Estimates for ideal, clean interfaces

[ML-estimated r2SCAN+rVV10] cubic SrHg(100) on cubic GaP(110) (remark: this method failed a lab check: work of separation): work of separation = 1.4 J/m²
[ML-estimated r2SCAN+rVV10] hexagonal TaSi2(0001) on tetragonal Cu2ZnGeSe4(001) (remark: this method failed a lab check: work of separation): work of separation = 1.7 J/m²
[ML-estimated r2SCAN+rVV10] cubic YSe(100) on orthorhombic TiGe2(111): work of separation = 1.4 J/m²
[ML-estimated r2SCAN+rVV10] cubic FeRh(110) on cubic HoHg(110): work of separation = 2.9 J/m²